Estimated by a model fitted to DFT

Calculations on I41/amd Sn(101) on Pm-3m LiTl(100) with estimated r2SCAN+rVV10 yield a work of separation of 1.28 J/m².
Calculations on Ta (110) on top of RuO2 (100) (rutile type) with estimated r2SCAN+rVV10 (remark: this method has passed no lab check, and failed one on pairs that react) yield a work of separation of 5.25 J/m².